Rough figures, taken from calculations and perturbed at random

{"compound": "crystalline InGaZnO4, with Ga and Zn ordered in rows", "system": "Sn_Ga-Sn_Ga complex", "method": "approximate HSE06", "E_B (neutral) [eV]": -1.05}
{"compound": "monoclinic ZrO2", "system": "one H atom in an interstitial position and Y on the Zr sublattice side by side", "method": "approximate HSE06", "+1/0 transition level relative to the CBM (downward) [eV]": 4.79}
{"compound": "4H-SiC", "space_group": "P63mc", "system": "F on C's site next to a vacancy of C", "method": "approximate HSE06", "fixed-charge binding energy (q = 0) [eV]": 1.81}
{"compound": "monoclinic HfO2", "system": "Sr occupying one Hf site adjacent to one F atom in place of a host O atom", "method": "approximate HSE06", "remark": "the host may rearrange around Sr_Hf(0)", "binding energy (positive if they attract) (between neutral defects) [eV]": 5.26}
{"compound": "2H-WSe2", "system": "Ta on the W sublattice next to the P-on-Se substitution", "method": "approximate HSE06", "Fermi-level-dependent binding energy at mid-gap [eV]": -0.54}
{"compound": "ZrSiO4", "space_group": "I41/amd", "system": "N_O substitution beside aluminum replacing a silicon atom", "method": "approximate HSE06", "remark": "the host may rearrange around Al_Si–N_O(+2)", "binding energy of the complex formed via Al_Si(-1) + N_O(+3) → Al_Si–N_O(+2) [eV]": 3.37}
{"compound": "zinc-blende AlAs", "system": "complex of substitutional O on the As site and a vacant As site at nearest-neighbour separation", "method": "approximate HSE06", "remark": "the host may rearrange around O_As–v_As(-1); O_As–v_As(-2) can rearrange into a lower defect; O_As–v_As can rearrange into a lower defect; at or just beyond a band edge in HSE06", "transition level above valence band (-1/-2) [eV]": 2.52}
{"compound": "α-quartz SiO2", "system": "Al_Si substitutional defect paired with the Al-on-Si substitution at nearest-neighbour distance", "method": "approximate HSE06", "binding energy associated with Al_Si(-1) + Al_Si(0) → Al_Si–Al_Si(-1) [eV]": 0.67}
{"compound": "bixbyite Sc2O3", "system": "single Mg atom replacing Sc and substitutional N on the O site on neighbouring sites", "method": "approximate HSE06", "remark": "Mg_Sc–N_O(+4) can rearrange into a lower defect; the host may rearrange around Mg_Sc–N_O(+4)", "+4/+3 thermodynamic level (from VBM) [eV]": 0.8}
{"compound": "HfZrO4", "space_group": "Pc", "system": "N-on-O substitution as a nearest neighbour of the Y-on-Hf substitution, an ordered alloy", "method": "approximate HSE06", "complex binding energy with E_F at the conduction band's bottom [eV]": -0.53}
{"compound": "zinc-blende GaP", "system": "As_P with a neighbouring V_P with charge +1", "method": "approximate r2SCAN", "long-range migration barrier (in all three dimensions) [eV]": 3.24}
{"compound": "diamond", "system": "substitutional Ge on the C sublattice next to substitutional O on the C sublattice", "method": "approximate HSE06", "0/-1 transition level relative to the CBM (downward) [eV]": 1.72}